Rough figures, taken from calculations and perturbed at random.

Modelling interstitial Ar (Ar_{i}) diffusion in zincblende gallium phosphide (charge state 0) with approximate DFT (r2SCAN), one finds that the migration barrier (in all three dimensions) is about 0.7 eV.
When interstitial N (N_{i}) diffusion in ordered zincblende Si0.5Ge0.5 (charge state -1) is treated with approximate hybrid DFT (HSE06), the migration barrier (in all three dimensions) is 0.55 eV.
For Ir-vacancy-assisted migration of Ir-site Ga in fcc iridium, the approximate DFT (r2SCAN) migration barrier (in all three dimensions) is 2.65 eV.
Applied to Ga migration by the interstitial mechanism in ZrSiO4 (I41/amd, zircon-type, charge +1), approximate DFT (r2SCAN) gives the migration barrier (along [0 0 1]) as 0.50 eV.
Question: For Nb-vacancy-assisted migration of Nb-site Ta in bcc niobium, what is the migration barrier (in all three dimensions) in approximate DFT (r2SCAN)? Answer: 0.72 eV.
For interstitial Mo (Mo_{i}) diffusion in cuprite cuprous oxide (charge state +2) (remark: The search reached its limit of time before it had tried every likely hop, so a lower path is likelier than usual), approximate DFT (r2SCAN) gives the migration barrier (in all three dimensions) as about 1.07 eV.
The migration barrier (in all three dimensions) that approximate hybrid DFT (HSE06) assigns to interstitial Ag (Ag_{i}) diffusion in tetragonal strontium titanate (charge state +1) is 1.4 eV.
Method: approximate hybrid DFT (HSE06); property: migration barrier (within the (0 0 1) plane); structure: interstitial S (S_{i}) diffusion in wurtzite aluminum nitride (charge state -2) (remark: r2SCAN's barrier changed by +0.35 eV from the smaller supercell to the larger, so it may not be converged in the cell's size); value: 0.58 eV.
